Machine-learning estimates, not calculations

Q: What does ML-estimated HSE06 give for Hf on Ga's site next to interstitial O in wurtzite GaN (P63mc)?
A: The E_bind for E_F = E_v + E_g/2 (> 0 is attractive) is 0.6 eV.